Machine-learning estimates, not calculations

- Pm-3m YZn(110) on C2/m Ni3Sn4(20-1): ML-r2SCAN+rVV10 separation work 2.54 J/m^2
- P63/mmc Mg(0001) on Pmmn Ag3Sn(100): ML-r2SCAN+rVV10 separation work 1.51 J/m^2
- hexagonal Ho(10-10) on top of hexagonal Re(0001): ML-r2SCAN+rVV10 separation work 3.89 J/m^2
- Fm-3m Ca(111) on Pm-3m NiAl(110): ML-r2SCAN+rVV10 separation work 1.96 J/m^2